Machine-learning estimates, not calculations

formula	method	remark	result
tetragonal YSi<sub>2</sub>(001)/ThOTe(001) interface	ML-predicted r²SCAN+rVV10	this method failed a lab check: work of separation	work of separation (WoS) 0.66 J m⁻²
LaRh(010)/tetragonal HfO<sub>2</sub>(100) interface	ML-predicted r²SCAN+rVV10	this method failed a lab check: work of separation	work of separation (WoS) 1.34 J m⁻²
ZrGe<sub>2</sub>(010)/NaCl(110) interface	ML-predicted r²SCAN+rVV10	this method failed a lab check: work of separation	work of separation (WoS) 0.41 J m⁻²
DyH<sub>2</sub>(111)/KCl(100) interface	ML-predicted r²SCAN+rVV10	this method failed a lab check: work of separation	work of separation (WoS) 0.25 J m⁻²
NbGa<sub>3</sub>(112)/cubic CdSe(110) interface	ML-predicted r²SCAN+rVV10	this method failed a lab check: work of separation	work of separation (WoS) 0.91 J m⁻²
Pt(001) coating on fluorite-type SrF<sub>2</sub>(110)	ML-predicted r²SCAN+rVV10	this method failed a lab check: a work of adhesion's change between two substrates	interfacial cleavage energy 0.61 J m⁻²
Im-3m Li(110) on I4/mcm CsN3(101)	ML-predicted r²SCAN+rVV10	this method failed a lab check: work of separation	work of separation (WoS) 0.51 J m⁻²
Ru(0001)/KDyS<sub>2</sub>(0001) interface	ML-predicted r²SCAN+rVV10	this method failed a lab check: work of separation	work of separation (WoS) 0.42 J m⁻²
Mg(0001)/Ag<sub>3</sub>Sn(100) interface	ML-predicted r²SCAN+rVV10	-	work of separation (WoS) 1.51 J m⁻²
Hf(0001) coating on ZrO<sub>2</sub>(−111) (baddeleyite type)	ML-predicted r²SCAN+rVV10	this method failed a lab check: a work of adhesion's change between two substrates	interfacial cleavage energy 2.43 J m⁻²
R-3m RbLuO2(0001) on P42/mnm ZnF2(101)	ML-predicted r²SCAN+rVV10	-	work of separation (WoS) 0.44 J m⁻²
CoSn(20-21)/Sm(0001) interface	ML-predicted r²SCAN+rVV10	-	work of separation (WoS) 2.89 J m⁻²